Lu14Al7CuNi5 in I-4m2 was studied in ML-r2SCAN, where its density ρ equals 8.85 g/cm3.
Imma MgB₇(001) with a Pm3̄m HfRu(110) overlayer was studied in ML-r²SCAN+rVV10 with HSE06 band edges (remark: this method failed a lab check), where its barrier height ΦBp equals 1.39 eV.
CaCo₃Si₃ in Cmcm was studied in ML-r2SCAN, where its lowest plasma frequency ωp equals 2.41 eV.
In₀.₁₈₇₅Al₀.₁₂₅Ga₀.₆₈₇₅As/In₀.₅Ga₀.₅As₀.₈₁₂₅P₀.₁₈₇₅ on a (001) GaP substrate was studied in ML-HSE06 + SOC, where its predicted bandgap of In₀.₁₈₇₅Al₀.₁₂₅Ga₀.₆₈₇₅As equals 1.24 eV.